Calculated results with some random noise added

We ran approximate DFT-HSE06 on an oxygen divacancy in monoclinic ZrO2 [P21/c, monoclinic] and found that its binding energy (positive if they attract) (v_O(+1) + v_O(+2) → v_O–v_O(+3)) is -0.57 eV.
We ran approximate DFT-HSE06 on B on Mg's site next to F on O's site in MgO [Fm-3m] (remark: B_Mg–F_O can rearrange into a lower defect) and found that its transition level below conduction band (0/-1) is 0.81 eV.
We ran approximate DFT-HSE06 on In on Hf's site next to interstitial H in monoclinic HfO2 [P21/c] and found that its transition level below conduction band (0/-2) is 1.33 eV.
When P on Si's site next to interstitial Si in diamond cubic Si [Fd-3m] is calculated with approximate DFT-HSE06 (remark: P_Si–Si_i(+1) has rearranged away from the named sites; P_Si–Si_i(0) has rearranged away from the named sites), the transition level above valence band (+1/0) is 0.34 eV.
We ran approximate DFT-HSE06 on B on the C site neighboring N on the C site in 4H-SiC [P63mc, hexagonal] and found that its binding energy (positive if they attract) (Fermi level at the valence band's top) is 0.07 eV.
When a vacant In site in CuAu-type GaInAs2 (compositionally ordered alloy) is calculated with approximate DFT-HSE06 (remark: v_In can rearrange into a lower defect), the transition level above valence band (-1/-2) is 0.33 eV.
We ran approximate DFT-HSE06 on In on the Ga site neighboring a vacant Ga site in beta-Ga2O3 [C2/m, monoclinic] (remark: In_Ga–v_Ga can rearrange into a lower defect) and found that its transition level above valence band (-1/-2) is 2.04 eV.
We ran approximate DFT-HSE06 on Sb hopping between interstitial positions in GaN (q=-1) (remark: In r2SCAN a form with the displaced host atom further from the guest, or the host further rearranged, lies up to 0.3 eV below the lowest compact form) and found that its migration barrier (within the (0 0 1) plane) is 1.81 eV.
We ran approximate DFT-r2SCAN on Mn hopping between interstitial positions in rutile GeO2 (q=+3, unpaired electrons: 4) and found that its migration barrier (along [0 0 1]) is 0.64 eV.
We ran approximate DFT-HSE06 on a sulfur divacancy in zinc-blende ZnS [F-43m, cubic] and found that its transition level above valence band (+4/+2) is 1.01 eV.
We ran approximate DFT-HSE06 on Al on the B site neighboring Al on the B site in h-BN [P63/mmc, hexagonal] and found that its binding energy (positive if they attract) (Fermi level at the valence band's top) is 0.52 eV.
When S on a lattice site neighboring Sb on a lattice site in Ge is calculated with approximate DFT-HSE06, the binding energy (positive if they attract) (Fermi level at the valence band's top) is 0.4 eV.
When Ca on the Al site neighboring Si on the Al site in AlN is calculated with approximate DFT-HSE06 (remark: at or just beyond a band edge in HSE06), the transition level above valence band (0/-2) is 6.2 eV.
When P on the Se site in 2H-WSe2 is calculated with approximate DFT-HSE06, the transition level below conduction band (0/-1) is 0.75 eV.
When Mo hopping between interstitial positions in hexagonal La2O3 (q=+2) is calculated with approximate DFT-r2SCAN (remark: The lowest form's or the saddle's largest moves, in the smaller cell and then in HSE06, add up to over 0.8 Å, so HSE06's value is less sure; If the spin changes on the way, to 2 unpaired electrons, the barrier in r2SCAN could be as low as 2.43 eV; If the spin changes on the way, to 2 unpaired electrons, the barrier in HSE06 could be as low as 2.43 eV), the migration barrier (within the (0 0 1) plane) is 2.95 eV.
We ran approximate DFT-HSE06 on Hf on the Al site neighboring Y on the Al site in α-Al2O3 (remark: some electrons of Hf_Al–Y_Al(-2) may be the host's own; some electrons of Hf_Al(-2) may be the host's own) and found that its binding energy (positive if they attract) (Hf_Al(-2) + Y_Al(0) → Hf_Al–Y_Al(-2)) is 0.69 eV.